{"compound": "junction between YScO₃ and La₀.₅Bi₀.₅ScO₃, (001) orientation, at the in-plane lattice constant of PbZr₀.₂₅Sn₀.₇₅O₃", "method": "an ML model of a dielectric-dependent hybrid + SOC", "remark": "this method failed a lab check", "valence band offset of YScO₃ with respect to La₀.₅Bi₀.₅ScO₃ [eV]": -0.57}
{"compound": "junction between KNbO₃ and La₀.₅Bi₀.₅InO₃, (001) orientation, at the in-plane lattice constant of SrZr₀.₅Ti₀.₅O₃", "method": "an ML model of a dielectric-dependent hybrid + SOC", "remark": "this method failed a lab check", "valence band offset of KNbO₃ with respect to La₀.₅Bi₀.₅InO₃ [eV]": -0.56}